# Surrogate-model predictions

With ML-rev-vdW-DF2, we obtain for YSi₄Ge₄I₂Cl₄ (C2/m, #12) a predicted electronic band gap of 0.35 eV.
With ML-r2SCAN meta-GGA, we obtain for La₁₃Sb₂Pt₂₁Rh₅ (P3̄1m, #162) a predicted electronic band gap of 0.00 eV.
With ML-r2SCAN meta-GGA, we obtain for HfBiPt₇Se₂ (P3c1, #158) a predicted electronic band gap of 0.00 eV.
With ML-r2SCAN+rVV10, we obtain for Ga₃B₂Sb₃SO₁₇ (P1̄, #2) a predicted electronic band gap of 3.15 eV.
Calculations on Ta₂WSb (P4₂/mmc, #131) with ML-r2SCAN+rVV10 yield a predicted electronic band gap of 0.00 eV.
Calculations on Ca₂V₃Si₄ (Cmc2₁, #36) with ML-r2SCAN meta-GGA yield a predicted electronic band gap of 0.00 eV.
With ML-r2SCAN+U, we obtain for Ce₅Nb₂O₁₂ (C2/m, #12) a predicted electronic band gap of 0.22 eV.
Calculations on LaCu₂Ge₂ (I4/mmm, #139) with ML-r2SCAN meta-GGA yield a predicted electronic band gap of 0.00 eV.